Surrogate-model predictions for real and hypothetical materials (not simulated directly).

compound & method & remark & εs \\
\hline
a-Ti0.67Ge0.18Hf0.15O2 & ML-DFT (r2SCAN) & a learned potential made the glass & 21.6 \\
a-In0.64Si0.27Ga0.09O1.635 & ML-DFT (r2SCAN) & a learned potential made the glass & 12.1 \\
a-Si0.44Al0.4Zr0.16OxNy (N/(N+O) = 0.36) & ML-DFT (r2SCAN) & a learned potential made the glass & 10.0 \\
amorphous Si61S39 & ML-DFT (r2SCAN) & a learned potential made the glass & 8.4 \\
a-As18Ge38S11Se33 & ML-DFT (r2SCAN) & a learned potential made the glass & 15.1 \\
amorphous Zn62Ga27Al11 oxide & ML-DFT (r2SCAN) & a learned potential made the glass & 11.6 \\
a-Ti0.5Si0.3La0.2O1.9 & ML-DFT (r2SCAN) & a learned potential made the glass & 17.3 \\
a-Hf0.82Zr0.18OxNy (N/(N+O) = 0.06) & ML-DFT (r2SCAN) & a learned potential made the glass & 20.9 \\